Estimated by a model fitted to DFT

When P41212 Ti5Si4(101) on P-421m BaS3(001) is calculated with ML-r2SCAN+rVV10 (remark: this method failed a lab check: work of separation), the work of separation is 2.98 J/m^2.
When cubic Pd3Sn (100) with a hexagonal WN (0001) overlayer is calculated with ML-r2SCAN+rVV10, the work of separation is 4.83 J/m^2.